Machine-learning estimates, not calculations

ML-predicted HSE run on 4H-silicon carbide, (P_Si–In_Si) defect complex (remark: shallow levels aren't counted) finished: transition level above valence band (+1/0) = 0 eV